Estimated by a model fitted to DFT

compound & theory & remark & work of separation per unit area [J/m^2] \\
\hline
film of tetragonal AlInP2 (112) [zincblende (110)] on hexagonal InGaO3 (0001) & surrogate r2SCAN+rVV10 & - & 1.76 \\
film of cubic LaNi2 (111) on rhombohedral TlSbTe2 (0001) & surrogate r2SCAN+rVV10 & this method failed a lab check: work of separation & 1.72 \\
film of tetragonal CuAl2 (101) on rhombohedral Bi2GeTe4 (0001) & surrogate r2SCAN+rVV10 & this method failed a lab check: work of separation & 0.61 \\
film of tetragonal MgH2 (100) on tetragonal Ba2ZrO4 (110) & surrogate r2SCAN+rVV10 & - & 1.12 \\
film of hexagonal Sr (0001) on hexagonal PtSn (10-10) & surrogate r2SCAN+rVV10 & - & 1.93 \\
P63/mmc AuSn(10-10) on Fm-3m Cu(111) & surrogate r2SCAN+rVV10 & - & 2.03 \\
film of cubic SrHg (100) on hexagonal VP (10-10) & surrogate r2SCAN+rVV10 & - & 1.68 \\
film of orthorhombic V6Si5 (010) on monoclinic TaSb2 (20-1) & surrogate r2SCAN+rVV10 & - & 1.98 \\
film of cubic ThRh3 (100) on cubic SrZrO3 (100) & surrogate r2SCAN+rVV10 & this method failed a lab check: work of separation & 2.16 \\
film of hexagonal BaNiO3 (10-10) on hexagonal BeO (0001)B & surrogate r2SCAN+rVV10 & - & 1.33 \\
Fm-3m SrSe(100) on Pm-3m SrTiO3(100) & surrogate r2SCAN+rVV10 & - & 0.69 \\
Pm-3m YAg(110) on Fm-3m HfB12(111) & surrogate r2SCAN+rVV10 & - & 3.94 \\